Surrogate-model predictions

Compound	Space group	Case	Method	Result
monoclinic hafnium oxide	P21/c	La-Cr pair (La_Hf–Cr_i)	ML-predicted HSE06	E_bind (energy cost of separating the pair) for neutral pair from neutral constituents 3.61 eV
diamond cubic Si	Fd-3m	Ge on Si's site next to Mo on Si's site	ML-HSE06	E_bind (energy cost of separating the pair) for Ge_Si[0] + Mo_Si[1+] -> (Ge_Si-Mo_Si)[1+] 0.07 eV
4H-SiC	P63mc	F on C's site next to Sb on C's site	ML-predicted HSE06	E_bind (energy cost of separating the pair) for EF = Ev + Eg/2 0.97 eV
diamond-cubic germanium	Fd-3m	Ge-Ni pair (Ge_i–Ni_i)	ML-predicted HSE06	E_bind (energy cost of separating the pair) for Ge_i[0] + Ni_i[0] -> (Ge_i-Ni_i)[0] 0.55 eV